compound  space group  case  method  remark  result
Mn2Au (001)/CaGeN2 (001) interface  -  -  ML-r2SCAN+rVV10 with HSE06 band edges  this method failed a lab check  electron barrier height 2.2 eV
NiCr5S8  P2/m  -  ML-DFT (r2SCAN)  -  E_f -1.0 eV per atom
Si1−xGex (x = 0.6875)/Si0.34375Ge0.5625Sn0.09375 interface on a (110) Si0.25Ge0.75 substrate  -  -  ML-HSE06 + SOC  this method failed a lab check  conduction band offset Ec(Si0.34375Ge0.5625Sn0.09375) − Ec(Si0.3125Ge0.6875) -0.1 eV
Ti4GaCN5  Pm  -  ML-hybrid DFT (HSE06)  -  estimated Eg 0.1 eV
Pt3AuSc2  P4/mmm  -  ML-DFT (r2SCAN)  -  estimated Eg 0.0 eV
Sc3GaO6  Ia-3  -  ML-r2SCAN+U  -  modulus of rigidity 82 GPa
glassy La–Si–As–Se (16 at.% La, 14 at.% Si, 19 at.% As and 51 at.% Se)  -  -  ML-r2SCAN+rVV10  a learned potential made the glass  Young's modulus (Y) 25 GPa
MgAu2In  Fm-3m  In and Mg on each other's sites, charge: 0  ML-DFT (r2SCAN)  -  E_f (close antisite pair) 0.3 eV